Learned estimates of DFT results for real and hypothetical materials

We ran ML-r²SCAN+rVV10 with HSE06 band edges on Fm-3m Au(100) on I-42d CuPN2(110) (remark: this method failed a lab check) and found that its p-SBH is 1.2 eV.

We ran ML-r²SCAN+rVV10 with HSE06 band edges on P-3m1 Sb2Te(0001) on Pnnm CaCl2(010) (remark: this method failed a lab check) and found that its p-SBH is 4.0 eV.

We ran ML-r²SCAN+rVV10 with HSE06 band edges on hexagonal CdSe (101̄0) covered by cubic LaH₂ (111) (remark: this method failed a lab check) and found that its p-SBH is 1.8 eV.

When Fddd TiSi2(111) on Pbca HfO2(011) is calculated with ML-r²SCAN+rVV10 with HSE06 band edges (remark: this method failed a lab check), the p-SBH is 4.2 eV.

We ran ML-r²SCAN+rVV10 with HSE06 band edges on β-PbF₂ (111) covered by tetragonal Hf₃Te₂ (001) (remark: this method failed a lab check) and found that its p-SBH is 3.3 eV.

We ran ML-r²SCAN+rVV10 with HSE06 band edges on orthorhombic SrCO₃ (001) covered by cubic LuMg (100) (remark: this method failed a lab check) and found that its p-SBH is 5.8 eV.

We ran ML-r²SCAN+rVV10 with HSE06 band edges on cubic SiC₂N₄ (100) covered by fcc Pt (110) (remark: this method failed a lab check) and found that its p-SBH is 1.9 eV.

We ran ML-r²SCAN+rVV10 with HSE06 band edges on P-6m2 LiPd(10-10) on Fd-3m Ge(111) (remark: this method failed a lab check) and found that its p-SBH is 0.0 eV.

We ran ML-r²SCAN+rVV10 with HSE06 band edges on half-Heusler VFeSb (100) covered by trigonal TiTe₂ (0001) (remark: this method failed a lab check) and found that its p-SBH is 0.6 eV.

When cubic LaP (100) covered by cubic TmAu (100) is calculated with ML-r²SCAN+rVV10 with HSE06 band edges (remark: this method failed a lab check; 4f levels left out), the p-SBH is 0.5 eV.

We ran ML-r²SCAN+rVV10 with HSE06 band edges on I4/mmm In(001) on Fd-3m C(111), fit 3 (remark: this method failed a lab check) and found that its p-SBH is 1.2 eV.

We ran ML-r²SCAN+rVV10 with HSE06 band edges on trigonal ZrS₂ (0001) covered by L10 NbIr (101) (remark: this method failed a lab check) and found that its p-SBH is 1.5 eV.

We ran ML-r²SCAN+rVV10 with HSE06 band edges on cubic CdS (110) covered by CsCl-type TmTl (111) (remark: this method failed a lab check; 4f levels left out) and found that its p-SBH is 2.1 eV.

When eulytite-type Bi₄Ge₃O₁₂ (110) covered by tetragonal TaAs (001), coincidence cell 2 is calculated with ML-r²SCAN+rVV10 with HSE06 band edges (remark: this method failed a lab check), the p-SBH is 2.8 eV.

When Pm-3m RuAl(110) on Fm-3m MnO(100) is calculated with ML-r²SCAN+rVV10 with HSE06 band edges (remark: this method failed a lab check), the p-SBH is 1.7 eV.

We ran ML-r²SCAN+rVV10 with HSE06 band edges on cubic K₂Se (110) covered by cubic LaSb (100) (remark: this method failed a lab check) and found that its p-SBH is 2.1 eV.

We ran ML-r²SCAN+rVV10 with HSE06 band edges on fluorite CaF₂ (111) covered by cubic Ir (100), coincidence cell 3 (remark: this method failed a lab check) and found that its p-SBH is 5.3 eV.

We ran ML-r²SCAN+rVV10 with HSE06 band edges on SiO₂ (001) [P4₁2₁2] covered by hexagonal Pd₂Si (101̄0) (remark: this method failed a lab check) and found that its p-SBH is 4.0 eV.

We ran ML-r²SCAN+rVV10 with HSE06 band edges on monoclinic ZrSe₃ (001) covered by orthorhombic Mo₂C (111) (remark: this method failed a lab check) and found that its p-SBH is 0.8 eV.

We ran ML-r²SCAN+rVV10 with HSE06 band edges on Pmmn Ag3Sn(100) on P31c Si3N4(10-10) (remark: this method failed a lab check) and found that its p-SBH is 2.0 eV.

When tetragonal Zn₃P₂ (100) covered by trigonal Ta₂C (0001) is calculated with ML-r²SCAN+rVV10 with HSE06 band edges (remark: this method failed a lab check), the p-SBH is 0.5 eV.

When trigonal SrMg₂Bi₂ (0001) covered by hexagonal WB₂ (0001) is calculated with ML-r²SCAN+rVV10 with HSE06 band edges (remark: this method failed a lab check), the p-SBH is 0.5 eV.

We ran ML-r²SCAN+rVV10 with HSE06 band edges on cubic SrO (100) covered by monoclinic CuAl (001) (remark: this method failed a lab check) and found that its p-SBH is 3.7 eV.

When Cmcm YGe(001) on F-43m ZnS(110), fit 2 is calculated with ML-r²SCAN+rVV10 with HSE06 band edges (remark: this method failed a lab check), the p-SBH is 2.2 eV.

When orthorhombic SrZrO₃ (001) covered by δ-NbN (100) is calculated with ML-r²SCAN+rVV10 with HSE06 band edges (remark: this method failed a lab check), the p-SBH is 4.5 eV.

We ran ML-r²SCAN+rVV10 with HSE06 band edges on rhombohedral Ga₂O₃ (011̄2) covered by cubic HfN (100), coincidence cell 2 (remark: this method failed a lab check) and found that its p-SBH is 4.2 eV.

When eulytite-type Bi₄Ge₃O₁₂ (110) covered by trigonal Ni₂In₃ (0001) is calculated with ML-r²SCAN+rVV10 with HSE06 band edges (remark: this method failed a lab check), the p-SBH is 2.7 eV.

We ran ML-r²SCAN+rVV10 with HSE06 band edges on A-type Nd₂O₃ (0001) covered by AlB2-type YSi₂ (101̄0) (remark: this method failed a lab check; 4f levels left out) and found that its p-SBH is 3.4 eV.

When rhombohedral Bi₂Te₂Se (0001) covered by hexagonal Ti₂AlC (0001) is calculated with ML-r²SCAN+rVV10 with HSE06 band edges (remark: this method failed a lab check), the p-SBH is 0.9 eV.

We ran ML-r²SCAN+rVV10 with HSE06 band edges on Pnma PtSi(100) on F-43m AlSb(100) (remark: this method failed a lab check) and found that its p-SBH is 0.4 eV.

We ran ML-r²SCAN+rVV10 with HSE06 band edges on perovskite YScO₃ (100) covered by cubic Fe (110) (remark: this method failed a lab check) and found that its p-SBH is 4.1 eV.

We ran ML-r²SCAN+rVV10 with HSE06 band edges on monoclinic HfZrO₄ (001) [ferroelectric hafnia (100)] covered by CsCl-type NdZn (100), coincidence cell 4 (remark: this method failed a lab check; 4f levels left out) and found that its p-SBH is 4.7 eV.